Estimates, from a fitted model

# ML-estimated band gap [electron volts]; ML-estimated thermal conductivity λ [W/(cm K)]
EuCdGaS4, 2.4, 0.0192
EuTe0.2Se0.8, 2.1, 0.0211
RbNa2As, 0.78, 0.0108
Rb2MgGeS4 (space group I-4), 3.5, 0.0116
Na2TlSbS3, 2.2, 0.0063
HoYTe3, 0.8, 0.0105
tetragonal Mg2ZrIrO6 (space group I4/m), 1.0, 0.0409
KMn2BBr2O3, 4.7, 0.0191